Machine-learning estimates

Q: What does ML-r²SCAN+rVV10 give for the neutral tellurium vacancy (V_{Te}) in CaAsTe3 in P212121 (Te-rich growth conditions)?
A: The formation energy is 0.49 eV.

Q: What does ML-r²SCAN, quasi-harmonic to first order give for Ag4ZnSn in F-43m?
A: The average linear CTE at 300 K (r2SCAN) is 26.1 ppm/K.

Task: estimate the ML-r²SCAN with HSE06 band edges result for ZrGa2 on AlGaAs2(110) (remark: this method failed a lab check).
Answer: n-SBH 0.76 eV

Q: What does ML-r²SCAN give for Sr4Ga6O13(110) in I-43m?
A: The ionization potential (IP) is 4.68 eV.

Task: estimate the ML-r²SCAN+rVV10 result for Fm-3m CaTe(100) on P4/mmm NbRu(110), fit 4 (remark: this method failed a lab check).
Answer: work of separation W_sep 1.63 J/m^2

Q: What does ML-r²SCAN+rVV10 with HSE06 band edges give for Fm-3m Ir(111) on R-3m B6P(10-11) (remark: this method failed a lab check)?
A: The n-SBH is 1.74 eV.

Q: What does ML-r²SCAN give for Rh3Sr on amorphous SiO2 (remark: a learned potential made the glass)?
A: The work of adhesion Wad for rigid separation is 1.56 J/m^2.

Q: What does ML-r²SCAN+rVV10 give for the (110) surface of LiCl in F-43m?
A: The ionization potential (IP) is 7.81 eV.

Task: estimate the ML-r²SCAN+rVV10 result for a neutral Ag vacancy in AgIn3TeS4 in P1 (Ag-rich).
Answer: formation energy 1.19 eV

Task: estimate the ML model of the study of a defect (r²SCAN, against HSE06's band edges) result for interstitial H in Cd2OTe in I-42d (remark: further charges may be stable).
Answer: E_f(defect) at EF = (EV + EC)/2 for the most favorable chemical potentials -0.01 eV

Q: What does ML-r²SCAN give for K on β-Ga2O3(001)?
A: The energy per unit interface area is -0.79 J/m^2.

Q: What does ML-r²SCAN+rVV10 give for Ga (010) on top of Sr-terminated SrZrO3 (101) (remark: this method failed a lab check)?
A: The work of separation W_sep is 1.11 J/m^2.

Q: What does ML-r²SCAN give for WRh2Ir(011) in Cmcm?
A: The ΔE_ads(OOH) at the r²SCAN level is 2.46 eV.

Task: estimate the ML-r²SCAN result for the neutral selenium vacancy (V_{Se}) in Nd3PSe3 in R3c (Se-rich growth conditions).
Answer: formation energy 4.07 eV

Task: estimate the ML-HSE06, on the structure from r²SCAN result for ordered Sr0.5Ca0.5O2 in C2/m.
Answer: optical dielectric constant ε∞ calculated with HSE06 2.95

Task: estimate the ML-r²SCAN+rVV10 with HSE06 band edges result for the MgAl2C2 (0001) [P-3m1]/CaF2 (111) [Fm-3m] heterojunction.
Answer: band offset VBM(MgAl2C2) − VBM(CaF2) 6.57 eV

Task: estimate the ML-PBEsol result for Cs6Y3Tl18TeO4 in P1.
Answer: compression modulus 19.4 GPa

Q: What does ML-r²SCAN give for PdBi2(101) in I4/mcm?
A: The WF is 4.06 eV.

Q: What does ML-r²SCAN give for Ca3PtZn3 in C2/m?
A: The compression modulus is 45.6 GPa.

Task: estimate the ML-r²SCAN+rVV10 result for a (111)-oriented surface of As4Se3 (tetraarsenic triselenide) in Pnma.
Answer: surface energy σ 0.19 J/m^2

Q: What does ML-r²SCAN+U give for P2OF4 in C2/c?
A: The compression modulus is 9.0 GPa.

Task: estimate the ML-r²SCAN result for Na4WSe4S(10-12) in P3.
Answer: surface energy σ 0.22 J/m^2

Task: estimate the ML-r²SCAN+rVV10 result for a Nb3Te4 (10-10) [P63/m]/Ru (10-11) [P63/mmc] stack (remark: this method failed a lab check).
Answer: work of separation W_sep 2.52 J/m^2

Task: estimate the ML-r²SCANh result for Nd2GeO4(CN2) in P-1.
Answer: electronic dielectric constant 3.69

Task: estimate the ML-RPBE result for MgPd7Sb2(103) in I4/mmm.
Answer: RPBE Ead(OH) 0.08 eV

Q: What does ML-r²SCAN+rVV10 with HSE06 band edges give for Zr2InN (0001) [P63/mmc] on top of ThSiO4 (100) [I41/amd] (remark: this method failed a lab check)?
A: The n-SBH is 1.80 eV.

Q: What does ML-r²SCAN give for Sr2ZnAl3 in Cm?
A: The compression modulus is 45.3 GPa.

Q: What does ML-r²SCAN give for Ra2RhF6(111) in Fm-3m?
A: The surface energy σ is 0.34 J/m^2.

Q: What does ML-r²SCAN give for MgCdAl4S8 in Pmmn?
A: The average electron effective mass is 0.44 m_e.

Q: What does ML-HSE06 + SOC give for the interface of GaAs with Al0.0625Ga0.9375As0.5625P0.4375, (110) orientation, at the in-plane lattice constant of GaP (remark: this method failed a lab check)?
A: The band offset VBM(GaAs) − VBM(Al0.0625Ga0.9375As0.5625P0.4375) is 0.34 eV.

Q: What does ML-r²SCAN+rVV10 with HSE06 band edges give for NbGe2 (0001) [P6222] on top of ZnTe (100) [F-43m] (remark: this method failed a lab check)?
A: The n-SBH is 1.40 eV.

Task: estimate the ML model of a learned potential result for amorphous Ge–Si–Se (78 at.% Ge, 16 at.% Si and 6 at.% Se).
Answer: density 4.63 g/cm3